Compound	Symmetry	Case	Functional	Remark	Result
orthorhombic Mn₂Sr₅O₈(100)	Immm	-	ML-r2SCAN+U	-	surface energy per unit area 0.85 J/m²
P4/mmm FePt(101) on R3m Sb2TeSe2(0001)	-	-	ML-r2SCAN+rVV10	this method failed a lab check	work of separation 1.13 J/m²
amorphous Al35Y28Ti24P13 oxide	-	-	ML-r2SCAN with HSE06's shift	a learned potential made the glass; this method failed a lab check	estimated Tauc bandgap Eg 4.50 eV
trigonal Pt₁₀Sn₃YLa₄	P321	-	ML-r2SCAN	-	ħω_p 2.45 eV
Mg4Br7Cl24F	C2	-	ML-r2SCAN+rVV10	-	electron effective mass m* 5.1 m0
tetragonal Zr₇RhBa₁₆O₃₂(100)	P4/mmm	from the bulk band edges	ML-r2SCAN	-	ionization potential 3.20 eV
Al-terminated V₂AlC(0001) with a Ce(111) overlayer	-	-	ML-r2SCAN+rVV10	this method failed a lab check	work of separation 2.77 J/m²
La5Ru2Sc	Pm	-	ML-r2SCAN	-	B0 38.2 GPa
hexagonal Bi₄KO₆At	P6/mmm	-	ML-r2SCAN+rVV10	-	electron effective mass m* 0.34 m0
monoclinic IrP₃O₉	C2/c	-	ML-r2SCAN	-	ΔEf -1.91 eV per atom
orthorhombic GaPdAgO₄	Imma	-	ML-r2SCAN	-	valence-band hole effective mass 2.42 m0
amorphous SiO₂/HfO₂ stack with an oxide layer whose cations are 50% germanium and 50% gallium	-	-	ML-r2SCAN	a learned potential made the glass; this method failed a lab check; the HfO2 is largely crystalline	ΔVt 0.061 V
melt-quenched amorphous Al-Y-Si-Ta-O (cation ratio Al:Y:Si:Ta = 47:36:13:4)	-	-	ML-r2SCAN	a learned potential made the glass	E_form -3.36 eV per atom
orthorhombic SnBe₄N₄(001)	Immm	-	ML-r2SCAN	-	ionization potential 4.60 eV
tetragonal Cu₄CoGa₉Hf₉(112)	P4/mmm	-	ML-r2SCAN	-	surface energy per unit area 1.81 J/m²
InₓGa₁₋ₓAs (x = 0.125)/In₀.₂₅Ga₀.₇₅As₀.₁₈₇₅P₀.₈₁₂₅ interface grown on GaAs(001)	-	-	ML-HSE06 with spin–orbit coupling	this method failed a lab check	valence band offset Ev(first layer) − Ev(second layer) 0.37 eV
monoclinic HfCaNa₂O₄(100)	P2/m	-	ML-r2SCAN	-	ionization potential 4.25 eV
tetragonal MnCu₂Ba₂O₂S₂	I4/mmm	-	ML-r2SCAN and PBEsol+U	-	total (electronic + ionic) dielectric constant 20.9
monoclinic W₃ZrCs₂O₁₂(100)	C2	-	ML-r2SCAN	-	surface energy per unit area 0.59 J/m²
melt-quenched amorphous Si₃₂.₅Ti₃.₆O₄₇.₃N₁₆.₆	-	-	ML-HSE06	a learned potential made the glass	estimated band gap including tail states 3.26 eV
triclinic C₁₆H₁₂ClFN₂	P1̄	-	ML-r2SCAN+rVV10	-	electron effective mass m* 6.7 m0
melt-quenched amorphous Si-In-Ga-O (cation ratio Si:In:Ga = 45:37:18)	-	-	ML-r2SCAN+rVV10	a learned potential made the glass	Young modulus 84 GPa
monoclinic MnAs₂O₅(010)	C2/c	from the bulk band edges	ML-r2SCAN+U	-	ionization potential 5.82 eV
orthorhombic RhPt₅Hf₂(021)	Pmm2	-	ML-r2SCAN	-	surface energy per unit area 2.23 J/m²